{"compound": "In0.375Ga0.625As/In0.0625Al0.375Ga0.5625As on GaAs(110)", "method": "ML-HSE06 + SOC", "remark": "this method failed a lab check", "conduction-band offset (second layer minus the first layer) [eV]": 0.54}
{"compound": "interface of AlGaAs (Al content 50%) with GaAsP (P content 6.25%) on a (110) InAs substrate", "method": "ML-HSE06 + SOC", "remark": "this method failed a lab check", "conduction-band offset (second layer minus the first layer) [eV]": -0.46}